compound, symmetry, functional, remark, result
K2PbTi2O6, I4/mmm, ML-r²SCAN+rVV10, -, net magnetic moment μ 0.000 μ_B/atom
Ni4Cu4ZrLa2, F-43m, ML-r2SCAN, "probably metallic, and in good metals electrons carry most of the heat", minimum phonon thermal conductivity 0.732 W/(m K)
HfThO4, P2_1/c, ML-HSE06, -, estimated minimum direct band gap 5.98 eV
Ag9Cu2La, I4_1/amd, ML-r2SCAN, -, imaginary dielectric function ε_2(633 nm) 9.0